These calculated values have been blurred a little, so none is exact.

Approximate hybrid DFT (HSE06) puts the binding energy E_b for neutral pair from neutral constituents (positive if bound) for a defect pair of a Zr-on-Al substitution and a La-on-Al substitution in alpha-Al2O3 at -0.11 eV.
Note that the approximate hybrid DFT (HSE06) binding energy E_b for neutral pair from neutral constituents (positive if bound) for a defect pair of a Cl-on-O substitution and an Al-on-Ga substitution in β-Ga2O3 (C2/m) is about -0.01 eV.
Within approximate hybrid DFT (HSE06), the binding energy E_b for neutral pair from neutral constituents (positive if bound) for a defect pair of H at an interstitial site and a C-on-O substitution in monoclinic Ga2O3 comes to about 1.46 eV.
Based on approximate hybrid DFT (HSE06), the binding energy E_b for neutral pair from neutral constituents (positive if bound) for a defect pair of Si on a lattice site and Al on a lattice site in diamond (C) is estimated at -1.3 eV.
In this work, the binding energy E_b for neutral pair from neutral constituents (positive if bound) for a defect pair of a Zr-on-Hf substitution and an Y-on-Hf substitution in baddeleyite-type HfO2 at the approximate hybrid DFT (HSE06) level is about 0.46 eV.
Estimated binding energy E_b for neutral pair from neutral constituents (positive if bound) for a defect pair of a Sr-on-Zr substitution and a La-on-Zr substitution in monoclinic ZrO2 (remark: the host may rearrange around La_Zr–Sr_Zr(0); the host may rearrange around Sr_Zr(0)) (approximate hybrid DFT (HSE06)): 1.24 eV.
The binding energy E_b for neutral pair from neutral constituents (positive if bound) that approximate hybrid DFT (HSE06) assigns to a defect pair of a N vacancy and a Mg-on-Si substitution in β-Si3N4 (P6_3/m) is about 5.03 eV.
The binding energy E_b for neutral pair from neutral constituents (positive if bound) for a defect pair of H at an interstitial site and a Si-on-Zn substitution in ZnO, according to approximate hybrid DFT (HSE06), is -0.62 eV.
Property: binding energy E_b for neutral pair from neutral constituents (positive if bound); system: a defect pair of a Ge vacancy and a B-on-Si substitution in zinc-blende SiGe (F-43m, alloy with ordered site occupancy) (remark: B_Si–v_Ge(0) can rearrange into a lower defect; B_Si(-1) can rearrange into a lower defect; v_Ge(0) can rearrange into a lower defect); approximate hybrid DFT (HSE06) value: 0.5 eV.
For Be on Ga's site next to C on As's site in zinc-blende GaAs (F-43m), the approximate hybrid DFT (HSE06) binding energy E_b for neutral pair from neutral constituents (positive if bound) is about -0.8 eV.
For the binding energy E_b for neutral pair from neutral constituents (positive if bound) for a defect pair of F at an interstitial site and a Mg-on-Zn substitution in InGaZnO4 (P2/m, alloy with ordered site occupancy) (remark: Mg_Zn–F_i can rearrange into a lower defect; F_i can rearrange into a lower defect), the approximate hybrid DFT (HSE06) value is 0.35 eV.
For a defect pair of a N interstitial and a Si-on-Ga substitution in GaN, approximate hybrid DFT (HSE06) gives the binding energy E_b for neutral pair from neutral constituents (positive if bound) as about 2.35 eV.
The binding energy E_b for neutral pair from neutral constituents (positive if bound) for a defect pair of H at an interstitial site and a Ga-on-Al substitution in α-Al2O3 (R-3c), according to approximate hybrid DFT (HSE06), is -0.12 eV.
For the binding energy E_b for neutral pair from neutral constituents (positive if bound) for a defect pair of a Na-on-Zn substitution and a Cl-on-S substitution in zinc-blende ZnS (F-43m), the approximate hybrid DFT (HSE06) value is about 3.89 eV.
